Estimated by a model fitted to DFT

Compound  Symmetry  System  Theory  Remark  Thermodynamic charge transition level (+1/0) from the valence band [eV]
beta-Si3N4  P63/m  nearest-neighbour configuration of a single Al atom replacing Si and one Y atom in place of a host Si atom  ML-HSE06  shallow levels aren't counted  0.14